Machine-learning estimates, not calculations

film of VH$_2$(110) [Fm-3m] on MnPt(001) [P4/mmm]
functional: estimated r²SCAN+rVV10
work of separation: 3.42 J/m²